Output of a DFT surrogate for materials that may not exist (not first-principles results).

Crystal; Symmetry; Theory; E_f [eV/atom]
Ba7Mg; Fm-3m; ML-r2SCAN meta-GGA; 0.0
Ta3Mn2Pt; P4/mmm; ML-r2SCAN meta-GGA; -0.2